Estimates for ideal, clean interfaces

- TaSi2(10-10) (P6422) grown on AlAs(110) (F-43m): ML-predicted r²SCAN+rVV10 (remark: this method failed a lab check: work of separation) ideal work of separation (W_sep) 1.81 J/m^2
- P-3m1 TiS2(0001) on 4H SiC(0001)A: ML-predicted r²SCAN+rVV10 ideal work of separation (W_sep) 2.12 J/m^2
- La(111)–LaPO4(001) (monazite structure) interface: ML-predicted r²SCAN+rVV10 (remark: this method failed a lab check: a work of adhesion's change between two substrates) separation work 1.14 J/m^2
- Zr2InN(0001) (P63/mmc) grown on CaAgAs(10-10) (P-62m): ML-predicted r²SCAN+rVV10 (remark: this method failed a lab check: work of separation) ideal work of separation (W_sep) 2.87 J/m^2
- KDyS2(10-14) (R-3m) grown on LaAsTe(001) (Pnma): ML-predicted r²SCAN+rVV10 ideal work of separation (W_sep) 0.76 J/m^2
- ZrSiO4(100) (I41/amd) grown on TbPO4(100) (I41/amd): ML-predicted r²SCAN+rVV10 ideal work of separation (W_sep) 2.1 J/m^2
- Fe(110) on Mo5Si3(101) (W5Si3 structure): ML-predicted r²SCAN+rVV10 (remark: this method has passed no lab check, and failed one on pairs that react) separation work 4.32 J/m^2
- TiSi2(021) (Cmcm) grown on Nb3Te(110) (Pm-3n): ML-predicted r²SCAN+rVV10 ideal work of separation (W_sep) 4.4 J/m^2
- W2B(001) (I4/mcm) grown on BaMgF4(010) (Cmc21): ML-predicted r²SCAN+rVV10 (remark: this method failed a lab check: work of separation) ideal work of separation (W_sep) 0.64 J/m^2
- Fm-3m CoSi2(111) on P6/mmm YCu5(10-10): ML-predicted r²SCAN+rVV10 ideal work of separation (W_sep) 2.95 J/m^2
- P21/m MoTe2(001) on Pm-3m NbO(110): ML-predicted r²SCAN+rVV10 ideal work of separation (W_sep) 0.77 J/m^2
- P63/mmc Mg(10-11) on P21/m HfTe3(001): ML-predicted r²SCAN+rVV10 ideal work of separation (W_sep) 0.92 J/m^2
- VH2(111) (Fm-3m) grown on ScPd3(100) (Pm-3m): ML-predicted r²SCAN+rVV10 ideal work of separation (W_sep) 2.53 J/m^2
- LiGa(111) (Fd-3m) grown on Si(111) (Fd-3m): ML-predicted r²SCAN+rVV10 (remark: this method failed a lab check: work of separation) ideal work of separation (W_sep) 1.93 J/m^2
- Zn(0001) (P63/mmc) grown on Sn(110) (I41/amd): ML-predicted r²SCAN+rVV10 ideal work of separation (W_sep) 0.98 J/m^2
- NbSi2(10-10) (P6222) grown on HoRh(110) (Pm-3m): ML-predicted r²SCAN+rVV10 ideal work of separation (W_sep) 3.48 J/m^2